Q: What does ML-r2SCAN with HSE06's shift give for amorphous Ge34Sb30As36 (remark: a learned potential made the glass; this method failed a lab check)?
A: The predicted Tauc optical gap is 0.30 eV.

Q: What does ML-r2SCAN with HSE06's shift give for melt-quenched amorphous Nb2O5-GeO2 (molar ratio 47.1:52.9) (remark: a learned potential made the glass; this method failed a lab check)?
A: The predicted Tauc optical gap is 4.44 eV.

Task: estimate the ML-r2SCAN with HSE06's shift result for melt-quenched amorphous Te49In38Ga13 (remark: a learned potential made the glass; this method failed a lab check).
Answer: predicted Tauc optical gap 0.66 eV

Q: What does ML-r2SCAN with HSE06's shift give for melt-quenched amorphous Si0.87B0.13O0.93N0.67 (remark: a learned potential made the glass; this method failed a lab check)?
A: The predicted Tauc optical gap is 5.21 eV.

Q: What does ML-r2SCAN with HSE06's shift give for melt-quenched amorphous W0.78Lu0.22O1.88N0.53 (remark: a learned potential made the glass; this method failed a lab check)?
A: The predicted Tauc optical gap is 3.50 eV.

Q: What does ML-r2SCAN with HSE06's shift give for melt-quenched amorphous Se71S15Ge8As6 (remark: a learned potential made the glass; this method failed a lab check)?
A: The predicted Tauc optical gap is 1.67 eV.

Task: estimate the ML-r2SCAN with HSE06's shift result for amorphous Ti49Ta40Pb11 oxide (remark: a learned potential made the glass; this method failed a lab check).
Answer: predicted Tauc optical gap 4.07 eV

Q: What does ML-r2SCAN with HSE06's shift give for melt-quenched amorphous Hf0.5Ge0.29Si0.21O1.24N0.51 (remark: a learned potential made the glass; this method failed a lab check)?
A: The predicted Tauc optical gap is 4.02 eV.

Task: estimate the ML-r2SCAN with HSE06's shift result for amorphous Si61B26Y13 oxynitride with 51% N (remark: a learned potential made the glass; this method failed a lab check).
Answer: predicted Tauc optical gap 4.73 eV

Q: What does ML-r2SCAN with HSE06's shift give for amorphous Al37Ti27Si23B13 oxide (remark: a learned potential made the glass; this method failed a lab check)?
A: The predicted Tauc optical gap is 4.44 eV.

Task: estimate the ML-r2SCAN with HSE06's shift result for amorphous P67Y12La11Zr10 oxide (remark: a learned potential made the glass; this method failed a lab check).
Answer: predicted Tauc optical gap 6.27 eV

Task: estimate the ML-r2SCAN with HSE06's shift result for melt-quenched amorphous B2O3-SiO2-P2O5 (molar ratio 40.6:49.6:9.8) (remark: a learned potential made the glass; this method failed a lab check).
Answer: predicted Tauc optical gap 7.91 eV

Task: estimate the ML-r2SCAN with HSE06's shift result for amorphous B38P36Si26 oxide (remark: a learned potential made the glass; this method failed a lab check).
Answer: predicted Tauc optical gap 7.70 eV

Task: estimate the ML-r2SCAN with HSE06's shift result for melt-quenched amorphous HfO2-Al2O3-SiO2 (molar ratio 65.9:13.6:20.5) (remark: a learned potential made the glass; this method failed a lab check).
Answer: predicted Tauc optical gap 5.76 eV

Q: What does ML-r2SCAN with HSE06's shift give for melt-quenched amorphous Se72Sb19In9 (remark: a learned potential made the glass; this method failed a lab check)?
A: The predicted Tauc optical gap is 1.22 eV.

Task: estimate the ML-r2SCAN with HSE06's shift result for amorphous B79Si16Ni5 oxide (remark: a learned potential made the glass; this method failed a lab check).
Answer: predicted Tauc optical gap 6.65 eV